# Predictions of a model fitted to DFT for materials that may not exist

compound	symmetry	method	formation energy from the elements [eV atom⁻¹]
tetragonal Mg5PtZn4	P4/mmm	ML-r²SCAN	-0.25
V4O9	C2/c	ML-HSE06	-2.45
orthorhombic Cu2MnSe4	Imma	ML-r²SCAN	-0.39
hexagonal Na3Be2ZnP3	P-62m	ML-r²SCAN	-0.52